# Properties predicted by machine learning for possibly hypothetical materials

When a monoclinic Sc₂NiS₃(111) slab in C2/c (from the bulk band edges) is calculated with ML-r2SCAN+rVV10, the ionization energy is 4.47 eV.
When an orthorhombic Cu₂La₄S₉(001) slab in Pnma (from the bulk band edges) is calculated with ML-HSE06, the ionization energy is 5.18 eV.
We ran ML-HSE06 on the (131) surface of Ca4PNTe in Cmcm (from the bulk band edges) and found that its ionization energy is 2.82 eV.
When a monoclinic Pb₃SI₃Cl(001) slab in P2₁/m (from the bulk band edges) is calculated with ML-r2SCAN+rVV10, the ionization energy is 6.28 eV.
We ran ML-HSE06 on a rhombohedral TiKTe₂(112̄0) slab in R3̄m (from the bulk band edges) and found that its ionization energy is 4.16 eV.
We ran ML-r2SCAN on an orthorhombic NbTl₂LiS₄(100) slab in Fddd (from the bulk band edges) and found that its ionization energy is 5.96 eV.
When a monoclinic ZrAsN₃(110) slab in C2/c (from the bulk band edges) is calculated with ML-r2SCAN, the ionization energy is 6.09 eV.
When an orthorhombic AuRb₂As(110) slab in Cmcm (from the bulk band edges) is calculated with ML-HSE06, the ionization energy is 2.32 eV.
We ran ML-HSE06 on an orthorhombic BeZn₃O₄(010) slab in Pmn2₁ (from the bulk band edges) and found that its ionization energy is 7.22 eV.
We ran ML-r2SCAN on a rhombohedral PdZnSr₃O₆(011̄2) slab in R3̄c (from the bulk band edges) and found that its ionization energy is 4.32 eV.
We ran ML-r2SCAN on a monoclinic AlIn₃N₄(001) slab in Cm (from the bulk band edges) and found that its ionization energy is 4.93 eV.
We ran ML-r2SCAN on the (110) surface of TiPd2O4 in P42/mbc (from the bulk band edges) and found that its ionization energy is 5.25 eV.
When a triclinic MgCu₃K₄F₁₂(101) slab in P1 (from the bulk band edges) is calculated with ML-HSE06, the ionization energy is 7.11 eV.
When the (0001) surface of RuPtF6 in R-3 (from the bulk band edges) is calculated with ML-r2SCAN, the ionization energy is 7.19 eV.
We ran ML-r2SCAN on a cubic LaN(311) slab in Fm3̄m (from the bulk band edges) and found that its ionization energy is 2.41 eV.
We ran ML-r2SCAN on the (112) surface of Ag8Ga7BO16 in C2/m (from the bulk band edges) and found that its ionization energy is 5.46 eV.